| formula | space group | system | functional | remark | result |
|---|---|---|---|---|---|
| SrIn2AsP | Pnma | (103) surface | ML-DFT (r2SCAN) | - | surface energy 0.65 J/m² |
| In₁₀GaTe₁₀Au₂ | #4 | - | ML-DFT (r2SCAN) | without LO-TO splitting | highest-frequency Γ mode without LO–TO splitting 191 cm^-1 |
| Mg₃Ti₂O₆ | #12 | - | ML-r²SCAN+U and HSE06 | - | ε_s 14.2 |
| K₃AuO (110)/rhombohedral BaTiO₃ (112̄0) heterojunction | - | - | ML-r²SCAN+rVV10 with HSE06 band edges | - | E_v(K₃AuO) - E_v(BaTiO₃) 2.49 eV |